Values estimated by a neural network:

At the ML-r2SCAN level, BiGaO3 (P4mm) (remark: without LO-TO splitting) shows a top optical phonon of 662 cm⁻¹. According to ML-r2SCAN with HSE06's shift, amorphous Te60B33Lu7 oxynitride with 55% N (remark: a learned potential made the glass; this method failed a lab check) has a predicted Tauc gap of 2.44 eV. At the ML-r2SCAN level, the (113) surface of Ni5PtCo2 (P-4m2) shows a work function of 4.95 eV. At the ML-r2SCAN level, the (001) surface of Ni9Ge4B2 (I-42m) shows a surface energy of 1.44 J/m². At the ML-r2SCAN level, V3Pt deposited on AlGaN2(0001) shows an interface energy of 1.01 J/m². At the ML-r2SCAN+rVV10 level, Y7ZnSnBi4 (Amm2) shows an energy of formation of -0.90 eV per atom. According to ML-r2SCAN+rVV10, ScInSn3GeTe7 (Pnma) has a mean lattice thermal conductivity with one isotope of each element at 300 K by the Boltzmann equation in r2SCAN of 0.61 W/(m K). According to ML-r2SCAN+rVV10, CoIrGe4 (P4/mmm) has a bulk modulus of 153 GPa. At the ML-HSE06 level, Gd_{Ba} in BaYAgTe3 (Cmcm) (remark: further charges may be stable; 4f levels left out) shows a transition level above valence band (+1/0) of 1.32 eV. At the ML-r2SCAN+rVV10 level, La6NiBi3S2 (C2/m) shows a plasma frequency of 1.94 eV. According to ML-r2SCAN+rVV10 with HSE06 band edges, Al(111) on an α-cristobalite-type SiO2(111) substrate has an electron barrier of 4.07 eV. At the ML-r2SCAN level, GaZrO4 (Pm) shows a predicted band gap of 2.23 eV. At the ML-r2SCAN+rVV10 with HSE06 band edges level, TmTl(110) on Al6Ge5(10-11) (remark: this method failed a lab check; 4f levels left out) shows an electron barrier of 0.45 eV. According to ML-r2SCAN, the (010) surface of TiPt3Sb5 (Fmmm) has an adsorption energy of S by r2SCAN of -0.58 eV. According to ML-r2SCAN+rVV10, amorphous Se14Te86 (remark: a learned potential made the glass) has a density of 5.62 g/cm³. According to ML-r2SCAN+rVV10, a-Nb0.61Ta0.39O2.5 (remark: a learned potential made the glass) has a formation energy of -2.91 eV/atom. According to ML-HSE06, K on Ba's site in BaSc2Si3O10 (P21/m) (remark: further charges may be stable) has a transition level above valence band (0/-1) of 0.68 eV. According to ML-r2SCAN+U, Mn2GaO4 (Imma) (absolute temperature 300 K) has an isotopically pure lattice thermal conductivity of 14.4 W/(m K). At the ML-r2SCAN level, KLi2PS4 (Cm) shows a predicted band gap of 2.75 eV. At the ML-r2SCAN with HSE06 band edges level, H_{i} in HfO2 (P21/c) (under the most favorable growth conditions for the defect) (remark: further charges may be stable) shows a formation energy with Fermi level in mid gap of 1.08 eV. According to ML-r2SCAN with HSE06's shift, amorphous Ge30Nb15Sb9Se46 (remark: a learned potential made the glass; this method failed a lab check) has a predicted Tauc gap of 1.06 eV. According to ML-r2SCAN+rVV10, a-La0.65Ta0.35O1.85 (remark: a learned potential made the glass) has a formation energy of -3.56 eV/atom. According to ML-r2SCAN+U, with HSE06's ε∞, Mn3NiO4 (Pm-3m) has a static permittivity of 15.9. At the ML-r2SCAN level, a-Hf0.62Al0.22La0.16O1.81 (remark: a learned potential made the glass) shows a static dielectric constant of 18.1.